Properties predicted by machine learning.

NiSi(001) [Pnma] on Ga$_2$O$_3$(100) [C2/m] was studied in ML-r2SCAN+rVV10 (remark: this method failed a lab check), where its work per unit area to separate the interface into two free surfaces equals 1.2 J/m².
Within ML-DFT-r2SCAN, glassy Si$_{0.53}$Al$_{0.24}$Ba$_{0.23}$O$_{0.66}$N$_{0.66}$ (remark: a learned potential made the glass) is found to have a dielectric constant κ (static) of 10.